Output of a DFT surrogate for materials that may not exist

Calculations on Nd2Cr2AgBiO11 (Pm) with ML-r2SCANh yield an ε_s of 13.8.

Calculations on a tellurium antisite on the aluminum site in ZnAl2Te4 (I-4) with ML-r2SCAN+rVV10 with HSE06 band edges (remark: further charges may be stable) yield a (0/-1) acceptor level above the valence band of 1.30 eV.

With ML-DFT-r2SCAN, we obtain for Ir3HgCd2 (Cmcm) a ΔE_f of 0.12 eV atom⁻¹.

Calculations on Pnnm RuSb2(110) on Cmce Ga(100) with ML-r2SCAN+rVV10 (remark: this method failed a lab check) yield a work of separation per unit area of 1.30 J/m2.